Machine-learning estimates, not calculations

## hexagonal Mg(0001) deposited on orthorhombic CaBr₂(010)
ML-predicted r2SCAN+rVV10 results
remark: this method failed a lab check: work of separation
work of separation W_sep: 0.15 J/m2

## hexagonal Ti(0001) deposited on hexagonal BaAgSb(0001)
ML-predicted r2SCAN+rVV10 results
remark: this method failed a lab check: work of separation
work of separation W_sep: 0.77 J/m2

## cubic AlP(110) deposited on orthorhombic K₂PtS₂(001)
ML-predicted r2SCAN+rVV10 results
work of separation W_sep: 0.28 J/m2

## trigonal Sm₂O₂S(0001) deposited on cubic Rb₂O(110)
ML-predicted r2SCAN+rVV10 results
work of separation W_sep: 0.64 J/m2

## cubic Ti₂C(100) deposited on 3R-CuCrO₂(11̄02)
ML-predicted r2SCAN+rVV10 results
remark: this method failed a lab check: work of separation
work of separation W_sep: 2.63 J/m2

## P-3m1 PtSe2(0001) on Pm-3m Pd3Sn(111)
ML-predicted r2SCAN+rVV10 results
work of separation W_sep: 1.13 J/m2

## P6/mmm NdGa2(10-12) on Pa-3 CuS2(100)
ML-predicted r2SCAN+rVV10 results
work of separation W_sep: 2.85 J/m2

## P63/mmc ZrNi3(0001) on Fm-3m PbTe(111)
ML-predicted r2SCAN+rVV10 results
remark: this method failed a lab check: work of separation
work of separation W_sep: 1.9 J/m2